Q: What does ML-r2SCAN+rVV10 give for AgS2 (space group Cm)?
A: The predicted electronic band gap is 0.5 eV.

Q: What does ML-DFT-r2SCAN give for Cu3Ag6P8Pt4Au (space group No. 164)?
A: The predicted electronic band gap is 0.0 eV.

Q: What does ML-DFT-r2SCAN give for CuCd2BS4 (space group Pmn21)?
A: The predicted electronic band gap is 1.6 eV.

Task: estimate the ML-rev-vdW-DF2 result for BiSbTe3 (space group R3m).
Answer: predicted electronic band gap 0.2 eV

Task: estimate the ML-r2SCAN+U result for Ba2CrZrO6 (space group I4/mmm).
Answer: predicted electronic band gap 0.4 eV

Task: estimate the ML-r2SCAN+rVV10 result for Lu3Ge6Mo4Ir6C2 (space group I4/mmm).
Answer: predicted electronic band gap 0.0 eV

Task: estimate the ML-DFT-r2SCAN result for Gd3Cu20PbCl3O28 (space group No. 64).
Answer: predicted electronic band gap 0.0 eV

Task: estimate the ML-DFT-r2SCAN result for Sr8Ti3Nb4O24 (space group P21212).
Answer: predicted electronic band gap 2.5 eV

Task: estimate the ML-r2SCAN+rVV10 result for Rb2Bi8Se13 (space group No. 12).
Answer: predicted electronic band gap 0.9 eV

Task: estimate the ML-r2SCAN+U result for MoAs2O6 (space group No. 15).
Answer: predicted electronic band gap 2.2 eV

Task: estimate the ML-DFT-r2SCAN result for LiMnCu6 (space group No. 225).
Answer: predicted electronic band gap 0.0 eV

Task: estimate the ML-DFT-r2SCAN result for Mn3Zn2Ge (space group No. 123).
Answer: predicted electronic band gap 0.0 eV

Q: What does ML-DFT-r2SCAN give for Sc3CdIn3PdRh4 (space group P-62m)?
A: The predicted electronic band gap is 0.0 eV.

Task: estimate the ML-DFT-r2SCAN result for SrCuAs2 (space group No. 63).
Answer: predicted electronic band gap 0.0 eV

Task: estimate the ML-DFT-r2SCAN result for NdTa2Al7NiPt (space group No. 194) (remark: 4f levels left out).
Answer: predicted electronic band gap 0.0 eV

Task: estimate the ML-r2SCAN+D4 result for Cr5Te2Se6 (space group Cmce).
Answer: predicted electronic band gap 0.0 eV

Task: estimate the ML-DFT-PBEsol result for Hf2Zr5B4N4 (space group No. 166).
Answer: predicted electronic band gap 0.0 eV

Q: What does ML-DFT-r2SCAN give for K8Sr6Lu6SiTe7O42 (space group No. 148)?
A: The predicted electronic band gap is 3.0 eV.

Task: estimate the ML-r2SCAN+rVV10 result for P12H8N4ZnO2 (space group P21/c).
Answer: predicted electronic band gap 2.6 eV

Q: What does ML-r2SCAN+rVV10 give for Ba2CaCrO6 (space group Fm-3m)?
A: The predicted electronic band gap is 0.6 eV.

Q: What does ML-r2SCAN+rVV10 give for BaInAs4 (space group F-43m)?
A: The predicted electronic band gap is 0.0 eV.

Q: What does ML-r2SCAN+rVV10 give for Ba2LaPaSe6 (space group P21/c)?
A: The predicted electronic band gap is 1.8 eV.

Q: What does ML-DFT-r2SCAN give for Ta4In (space group No. 12)?
A: The predicted electronic band gap is 0.0 eV.

Task: estimate the ML-r2SCANh result for Bi3Ga5O12 (space group No. 230).
Answer: predicted electronic band gap 4.3 eV